Surrogate-model predictions

When the Co$_{2}$B(211) [I4/mcm]/CuInSe$_{2}$(101) [I$\bar{4}$2d] interface is calculated with ML-r²SCAN+rVV10 (remark: this method failed a lab check: work of separation), the interface separation energy is 1.6 J m⁻².
When Ir(001) on NiSi2(110) (fluorite structure) is calculated with ML-r²SCAN+rVV10 (remark: this method has passed no lab check, and failed one on pairs that react), the work of interfacial separation per unit area is 4.86 J m⁻².
We ran ML-r²SCAN+rVV10 on the Ti$_{3}$AlC(111) [Pm$\bar{3}$m]/WS$_{2}$(0001) [P6$_{3}$/mmc] interface (remark: this method failed a lab check: work of separation) and found that its interface separation energy is 1.37 J m⁻².
When the K(110) [Im$\bar{3}$m]/Gd$_{3}$NbO$_{7}$(100) [Cmcm] interface is calculated with ML-r²SCAN+rVV10 (remark: this method failed a lab check: work of separation), the interface separation energy is 1.47 J m⁻².
When the Ni(001)/polar orthorhombic hafnia-structured HfO$_{2}$(100) interface is calculated with ML-r²SCAN+rVV10 (remark: this method failed a lab check: a work of adhesion's change between two substrates), the work of interfacial separation per unit area is 1.79 J m⁻².
When Pm-3m ScPd3(100) on Fm-3m ScSe(100) is calculated with ML-r²SCAN+rVV10, the interface separation energy is 2.39 J m⁻².
When the Mg(0001) [P6$_{3}$/mmc]/W$_{2}$C(010) [Pbcn] interface is calculated with ML-r²SCAN+rVV10, the interface separation energy is 3.07 J m⁻².
We ran ML-r²SCAN+rVV10 on the Hf$_{2}$S(0001) [P6$_{3}$/mmc]/ScAl$_{3}$N$_{4}$(010) [Cm] [wurtzite (11-20)] interface (remark: this method failed a lab check: work of separation) and found that its interface separation energy is 2.78 J m⁻².